{"formula": "P-62m CaAgP(10-10) on Fd-3m Si(110), fit 2", "xc": "ML-r2SCAN+rVV10", "remark": "this method failed a lab check", "separation work [J m⁻²]": 2.07}
{"formula": "hexagonal NbN(10-10)/orthorhombic SrZnF4(010) stack", "xc": "ML-r2SCAN+rVV10 with HSE06 band edges", "remark": "this method failed a lab check", "n-SBH [eV]": 2.67}
{"formula": "amorphous Bi76Mn20Si4 oxide", "xc": "ML-r2SCAN with HSE06's shift", "remark": "a learned potential made the glass; this method failed a lab check", "estimated Tauc band gap [eV]": 3.27}
{"formula": "Sr3Mn2O7", "sg": "Cmc21", "case": "(100) surface, from the bulk band edges", "xc": "ML-DFT-HSE06", "E_vac − E_VBM [eV]": 4.58}